Machine-learning estimates, not calculations

3C-SiC, substitutional Si on the C sublattice next to a Ni atom at an interstitial site
functional: ML-estimated HSE06
binding energy when E_F lies at the conduction band's bottom: 0.53 eV